Neural-network predictions for possibly hypothetical materials:

| compound | symmetry | method | electronic permittivity |
|---|---|---|---|
| Ca2WO6 | P42/mnm | ML-HSE06, on the structure from r²SCAN+U | 3.86 |
| Li2ScFeSi4O12 | P21/c | ML-HSE06 | 2.95 |
| CaMn2(PO4)2 | R-3 | ML-HSE06 | 2.93 |
| Ca2Mg4Zn2PtO11 | P21/c | ML-HSE06 | 5.85 |